Estimates, from a fitted model

# ML-estimated bandgap [electron-volts]
Sn$_{0.91}$Ge$_{0.09}$S is 1.17
LiMgP$_{0.9}$V$_{0.1}$O$_4$ (No. 62) is 4.45
Sr0.6Eu0.001ICl1.399 is 2.50
Dy(InSe2)3 is 1.08
Na$_2$InSi$_4$HO$_{11}$ is 5.35
Ho2GeSe5 is 1.36
N$_{1.9}$O$_{0.1}$ is 6.36
Cd$_{0.76}$Be$_{0.24}$Te is 1.99
Sr0.9Ba0.1SiP2O8 is 7.90
W$_{0.92}$Ru$_{0.08}$Se$_2$ is 1.41
Tb2CdO4 is 3.63
Si0.9215Sn0.0285Se is 1.57
MgO$_{1.6}$V$_{0.4}$S$_2$N$_2$ (No. 12) is 2.44
C$_{0.8}$N$_{0.2}$ is 3.22
Cs$_2$AgBi$_{0.4}$Sb$_{0.6}$Br$_6$ is 2.14
Mg$_{0.96}$Hg$_{0.04}$S is 4.66
Ag$_2$SrGeO$_4$ is 2.13
Zn$_{0.6}$Cd$_{2.4}$As$_2$ is 0.34
KNb$_3$(RuO$_6$)$_2$ is 1.64
Cd$_{0.99}$Bi$_{0.01}$O is 2.47
Cu$_{1.92}$O$_{0.96}$N$_{0.036}$P$_{0.084}$ (No. 224) is 2.49
AlO$_2$NCl$_4$ is 3.80
K$_3$ZrAg$_7$P$_2$S$_{12}$ is 2.51
Mo0.6W0.4S1.44Se0.56 is 1.84
Ca2Sc2O5 is 5.52
Sr$_2$AlTaS$_6$ is 1.95
Co0.8Bi3B0.2TeO9 is 2.10
In$_3$W(ClO$_2$)$_3$ is 3.50
Na2SnAs2 is 1.05
RbAg$_2$BiO$_3$ is 2.31
Mg$_3$Sb$_{1.53}$Bi$_{0.47}$ is 0.38
SrScTe$_3$Cu is 1.02